Surrogate-model predictions

cubic PaIr3 (100) on TiO2 (100) (P4_2/mnm) by ML-r²SCAN+rVV10 (remark: this method failed a lab check: work of separation) => work of separation 1.85 J/m²
trigonal MgAl2C2 (10-11) on trigonal CaSb2O6 (11-20) by ML-r²SCAN+rVV10 => work of separation 1.81 J/m²
orthorhombic ScSi (010) on cubic Mg2Sn (111) by ML-r²SCAN+rVV10 (remark: this method failed a lab check: work of separation) => work of separation 1.44 J/m²
hexagonal NbN (10-12) on tetragonal Ta2B (101) by ML-r²SCAN+rVV10 => work of separation 5.03 J/m²
P4/nmm CaHCl(001) on Fm-3m K2Pt(111) by ML-r²SCAN+rVV10 => work of separation 0.2 J/m²
Pm-3m ThRh3(110) on P4/mmm MnPd(001) by ML-r²SCAN+rVV10 => work of separation 4.61 J/m²
P63/mmc Ti2InN(0001) on Im-3m V(110) by ML-r²SCAN+rVV10 => work of separation 5.12 J/m²
P63/mmc Re(0001) on P4/mmm MnPt(001) by ML-r²SCAN+rVV10 => work of separation 4.53 J/m²